Mn$_{3}$O$_{8}$Tl$_{4}$ in No. 155; ML-r²SCAN+U (remark: without LO-TO splitting); highest phonon wavenumber at q = 0 (without LO–TO splitting): 632 1/cm
DyLiO$_{8}$Pd$_{6}$ in No. 200; ML-r2SCAN (remark: without LO-TO splitting); highest phonon wavenumber at q = 0 (without LO–TO splitting): 597 1/cm
P$_{8}$H$_{27}$C$_{16}$S$_{3}$N$_{3}$ in No. 15; ML-r2SCAN (remark: without LO-TO splitting); highest phonon wavenumber at q = 0 (without LO–TO splitting): 3304 1/cm
O$_{6}$PbTa$_{2}$ in No. 6; ML-r2SCAN (remark: without LO-TO splitting); highest phonon wavenumber at q = 0 (without LO–TO splitting): 926 1/cm
MoN$_{8}$Sc$_{7}$ in No. 225; ML-r2SCAN (remark: without LO-TO splitting); highest phonon wavenumber at q = 0 (without LO–TO splitting): 639 1/cm
LaScO3 in Pnma; ML-r2SCAN (remark: without LO-TO splitting); highest phonon wavenumber at q = 0 (without LO–TO splitting): 675 1/cm
C$_{10}$H$_{10}$Br$_{4}$FeAs$_{2}$ in No. 15; ML-r²SCAN+rVV10 (remark: without LO-TO splitting); highest phonon wavenumber at q = 0 (without LO–TO splitting): 3176 1/cm
CaLaInMoO6 in Pc; ML-r²SCAN+U (remark: without LO-TO splitting); highest phonon wavenumber at q = 0 (without LO–TO splitting): 706 1/cm
AlLiSiTe$_{4}$ in No. 6; ML-r2SCAN (remark: without LO-TO splitting); highest phonon wavenumber at q = 0 (without LO–TO splitting): 413 1/cm
Bi$_{2}$CuMnO$_{8}$ in No. 65; ML-r2SCAN (remark: without LO-TO splitting); highest phonon wavenumber at q = 0 (without LO–TO splitting): 633 1/cm
Nb$_{2}$O$_{6}$Sr in No. 123; ML-r2SCAN (remark: without LO-TO splitting); highest phonon wavenumber at q = 0 (without LO–TO splitting): 859 1/cm
Y4In3Te8 in C2/m; ML-r²SCAN+rVV10 (remark: without LO-TO splitting); highest phonon wavenumber at q = 0 (without LO–TO splitting): 171 1/cm
LiAl7O2N6 in P2/m; ML-r2SCAN (remark: without LO-TO splitting); highest phonon wavenumber at q = 0 (without LO–TO splitting): 884 1/cm
C2H6BiN9OS in P-1; ML-r2SCAN (remark: without LO-TO splitting); highest phonon wavenumber at q = 0 (without LO–TO splitting): 3564 1/cm
Mg8Al12Cu12Te9Se23 in P21; ML-HSE06 (remark: without LO-TO splitting); highest phonon wavenumber at q = 0 (without LO–TO splitting): 400 1/cm
C$_{14}$H$_{8}$CuN$_{4}$S$_{2}$ in No. 15; ML-r2SCAN (remark: without LO-TO splitting); highest phonon wavenumber at q = 0 (without LO–TO splitting): 3341 1/cm